Estimates, from a fitted model

# ML-estimated heat of formation [eV/atom]; ML-estimated bulk modulus [GPa]
Lu5Rh2: -0.67 76
Cu$_{8}$GeTe$_{6}$: -0.14 57
Y4Fe4Ge5: -0.64 100
cobalt diboride: -0.19 260
CaReH9: -0.20 29
Cs$_{3}$LiW$_{2}$O$_{8}$: -2.36 24
IrCd$_{2}$ intermetallic: -0.04 100
PrOF: -4.16 120